compound, space group, method, remark, result
Ag3NiPt2In3, P-62m, ML-r²SCAN, -, plasma frequency ωp 5.69 eV
"ZnTe/Al0.6875Ga0.3125As0.5625Sb0.4375, (001) orientation, at the in-plane lattice constant of Zn0.125Cd0.875Te", -, ML-HSE06 with spin–orbit coupling, this method failed a lab check, valence band offset of ZnTe with respect to Al0.6875Ga0.3125As0.5625Sb0.4375 -0.31 eV
amorphous Hf53Ba47 oxide, -, ML-r2SCAN with HSE06's shift, a learned potential made the glass; this method failed a lab check, estimated band gap energy by the Tauc method 5.18 eV
Ti4Nb3Bi, P4/mmm, ML-r²SCAN, -, ΔHf -0.04 eV atom⁻¹